tetragonal Sr₆Ca₂Mg (P4₂/mnm) by ML-r²SCAN → plasma energy ħω_p 2.25 eV
tetragonal Ga₃CoPdAu₂F (P4/mmm) by ML-r²SCAN → plasma energy ħω_p 4.74 eV
triclinic Be₁₅Ag₂W₁₂C (P1) by ML-r²SCAN → plasma energy ħω_p 2.85 eV
orthorhombic TaVGe₂ (Pnnm) by ML-r²SCAN → plasma energy ħω_p 2.21 eV
Lu4Pd3 (I4/mmm) by ML-r²SCAN → plasma energy ħω_p 4.43 eV
hexagonal Ti₆CuP₂ (P-62m) by ML-r²SCAN → plasma energy ħω_p 2.73 eV
trigonal Sr₃Ca₃In₄Ge₄ (P-3m1) by ML-r²SCAN → plasma energy ħω_p 2.11 eV
Hf4Mg4Ru3Rh4N (Cm) by ML-r²SCAN → plasma energy ħω_p 3.48 eV
monoclinic Ba₂La₃Sn₄ (P2₁/c) by ML-r²SCAN → plasma energy ħω_p 0.81 eV
orthorhombic Cr₂Rh (Cmcm) by ML-r²SCAN → plasma energy ħω_p 2.99 eV
tetragonal Ta₂FeRh₉ (P4/mmm) by ML-r²SCAN → plasma energy ħω_p 4.74 eV
hexagonal Hf₄AsSnN₂ (P-6m2) by ML-r²SCAN → plasma energy ħω_p 4.46 eV
Zn2MnS4 (Imma) by ML-r²SCAN → plasma energy ħω_p 1.03 eV
Ca4Al2N (Cm) by ML-r²SCAN → plasma energy ħω_p 2.34 eV
monoclinic Ti₆VAl₅ (P2/m) by ML-r²SCAN → plasma energy ħω_p 1.71 eV
monoclinic Sr₃La₅Cu₁₈Pd₄ (Cm) by ML-r²SCAN → plasma energy ħω_p 2.74 eV